ML estimates for known or invented materials:

With ML-r2SCAN meta-GGA, we obtain for a dilute Sc solute in Pd (space group Fm-3m) a heat of solution from its element of -3.7 eV. Calculations on Bi as a dilute alloying solute in silver with ML-r2SCAN meta-GGA yield a heat of solution from its element of 0.6 eV. Calculations on Al as a dilute alloying solute in titanium (space group P6_3/mmc) with ML-r2SCAN meta-GGA yield a heat of solution from its element of -1.0 eV. Calculations on Nb as a dilute alloying solute in rhodium with ML-r2SCAN meta-GGA yield a heat of solution from its element of -2.0 eV. Calculations on a dilute As solute in Sb (space group Im-3m) with ML-r2SCAN meta-GGA yield a heat of solution from its element of 0.1 eV. Calculations on Cr as a dilute alloying solute in scandium (space group P6_3/mmc) with ML-r2SCAN meta-GGA yield a heat of solution from its element of 0.7 eV. Calculations on a dilute Pd solute in Hf (space group P63/mmc) with ML-r2SCAN meta-GGA yield a heat of solution from its element of -0.3 eV. Calculations on Ge as a dilute alloying solute in ruthenium (space group I4/mmm) with ML-r2SCAN meta-GGA yield a heat of solution from its element of 0.2 eV.